{"compound": "Y4GaSn", "space_group": "No. 15", "method": "ML-r2SCAN", "TD [K]": 263}
{"compound": "Zr3BSb", "space_group": "No. 221", "method": "ML-r2SCAN", "TD [K]": 370}
{"compound": "TaRe3B7", "space_group": "No. 6", "method": "ML-r2SCAN", "TD [K]": 661}
{"compound": "MgAl6Si4B6O27", "space_group": "No. 35", "method": "ML-r2SCAN", "TD [K]": 976}
{"compound": "AlIr5", "space_group": "No. 65", "method": "ML-r2SCAN", "TD [K]": 409}
{"compound": "Y25GaO39", "space_group": "No. 1", "method": "ML-r2SCAN", "TD [K]": 491}
{"compound": "Ir2VTe2", "space_group": "No. 35", "method": "ML-r2SCAN+rVV10", "TD [K]": 223}
{"compound": "Co4Mg3Ga", "space_group": "I4", "method": "ML-r2SCAN", "TD [K]": 431}